Read every value below as a machine-learned estimate of what the stated method would give, not as a calculation or measurement. Some random noise has been added.

The interfacial work of separation that surrogate r2SCAN+rVV10 assigns to TiAl(101) on Hf-terminated SrHfO3(010) with fluorine impurities at 1.0e15 cm⁻² between them (remark: this method failed a lab check: a work of adhesion's change between two substrates) is about 1.0 J m-2.
Note on an interface between MoAl5 and Si(111) containing substitutional nitrogen (remark: an idealized interface): segregation energy (negative when the best interface site is more stable than a site inside the semiconductor) with surrogate r2SCAN is about -1.5 eV.
The surrogate r2SCAN prediction for the dopant segregation energy (best interface site relative to the semiconductor interior, negative if the interface is preferred) of an interstitial tungsten atom at the boundary between Si(110) and a film of Mo3Ge (remark: an idealized interface) is about -3.2 eV.
With exchange and correlation described by surrogate r2SCAN, the interfacial dopant segregation energy for copper at an interstitial site at the interface between ZrMo2 (relaxed from COD 1522745) and Si(110) (remark: an idealized interface) is about -2.0 eV.
Turning to the Sn(100)/CoSi2(110) interface after the addition of 1.0e15 atoms/cm² of fluorine (remark: not checked against measurements), the surrogate r2SCAN relaxed adhesion energy (work per area to split the interface, minimized over which surface keeps the impurity) amounts to about 0.3 J m-2.
In the case of a carbon interstitial defect adjacent to a niobium-on-strontium substitution in tetragonal strontium titanate (I4/mcm), the binding energy (positive if they attract) (between neutral defects) from surrogate HSE06 is 4.50 eV.
With the surrogate HSE06 functional, the pair binding energy (neutral defects, energy cost of separating the pair) for the chlorine-molybdenum pair (Cl_i–Mo_Ce) in fluorite CeO2 works out to about 0.92 eV.
Evaluating the interfacial segregation energy (energy at the preferred interface site, taking the semiconductor interior as zero) for interstitial aluminum at the junction of ZrAg (relaxed from COD 1509569) and Si(001) (remark: an idealized interface) with surrogate r2SCAN gives about -2.93 eV.
Result for tellurium substituting for Si at the boundary between SiGe3(001) and a film of a-SiO2 (remark: an idealized interface; a learned potential made the glass), surrogate r2SCAN level, dopant segregation energy (positive if the dopant prefers the semiconductor interior to every interface site): -1.2 eV.
In this work, the relaxed work of separation for the Co(0001)/TiC(110) stack with hydrogen impurities at 1.3e15 cm⁻² between the layers (remark: this method has passed no lab check, and failed one on pairs that react) at the surrogate r2SCAN+rVV10 level is about 2.7 J m-2.
The entry for the Zn2N2V cluster in silicon-I records the surrogate HSE06 total association energy (energy released when the vacancy and all dopants come together, all species neutral) as about 8.3 eV.
